Surrogate-model predictions

1. HfO2 (Pca21), nearest-neighbor pair of a hydrogen interstitial and tungsten at a hafnium site: ML-estimated HSE06 (remark: shallow levels aren't counted) +2/+1 thermodynamic level (from VBM) 3.3 eV
2. wurtzite AlN (P63mc), substitutional As on the N site and the Ti_Al substitutional defect on neighbouring sites: surrogate HSE06 (remark: shallow levels aren't counted) ε(+3/+2) − E_V 0.22 eV